Machine-learning estimates, not calculations

Calculations on Te on Si's site next to interstitial H in 4H-SiC (space group P63mc) with ML-estimated hybrid DFT (HSE06) yield an association energy (> 0 is attractive) for Te_Si[+2] + H_i[+1] -> (Te_Si–H_i)[+3] of -0.81 eV. With surrogate DFT (r2SCAN), we obtain for Fe_i diffusion in θ-alumina (space group C2/m, monoclinic) (2+ charge state) a migration barrier of 0.57 eV. Calculations on the (Cu_i–B_Hf) defect complex in polar orthorhombic hafnium oxide (space group Pca21, orthorhombic) with ML-predicted hybrid DFT (HSE06) (remark: shallow levels aren't counted) yield a charge-state transition level (+1/0) referenced to the VBM of 2.72 eV. Calculations on interstitial Cr next to interstitial Si in diamond cubic Si (space group Fd-3m) with ML-estimated hybrid DFT (HSE06) yield an association energy (> 0 is attractive) for Fermi level at the conduction band minimum of 2.23 eV.